Estimates from a network trained on simulations for known or invented materials (not calculations)

formula & functional & remark & unrelaxed work of separation [J/m²] \\
\hline
film of V3Zr on SiO2 & ML-DFT-r2SCAN & a learned potential made the glass & 2.73 \\
film of AlSb on SiO2 & ML-DFT-r2SCAN & a learned potential made the glass & 0.77 \\
film of Al3W on Al2O3 & ML-DFT-r2SCAN & a learned potential made the glass & 1.49 \\
largely disordered Zr3Rh on amorphous ZrO2 & ML-DFT-r2SCAN & a learned potential made the glass & 4.33 \\
film of largely disordered IrRu on HfO2 & ML-DFT-r2SCAN & a learned potential made the glass & 1.82 \\
film of Be3Tl on HfSiO4, with 2 interfacial O atoms per nm² & ML-DFT-r2SCAN & a learned potential made the glass & 1.86 \\
Rh3Al on amorphous ZrO2 & ML-DFT-r2SCAN & a learned potential made the glass & 2.10 \\
PdHf on amorphous HfSiO4 & ML-DFT-r2SCAN & a learned potential made the glass & 2.22 \\
film of largely disordered IrFe on HfO2 & ML-DFT-r2SCAN & a learned potential made the glass & 2.25 \\
film of Ir3Ag on Al2O3, with 4.5 interfacial O atoms per nm² & ML-DFT-r2SCAN & a learned potential made the glass & 1.90 \\
film of crystalline Ti3Ag on ZrO2, with 2 interfacial O atoms per nm² & ML-DFT-r2SCAN & a learned potential made the glass & 4.32 \\
film of Ba3Nb on SiO2 & ML-DFT-r2SCAN & a learned potential made the glass & 2.86 \\
film of CdCo on HfO2 & ML-DFT-r2SCAN & a learned potential made the glass & 0.54 \\
film of Al3Ir on HfSiO4 & ML-DFT-r2SCAN & a learned potential made the glass & 1.32 \\
film of crystalline Al3Re on Al2O3, with 4.5 interfacial O atoms per nm² & ML-DFT-r2SCAN & a learned potential made the glass & 2.47 \\
Cu3Al on amorphous HfO2 & ML-DFT-r2SCAN & a learned potential made the glass & 1.61 \\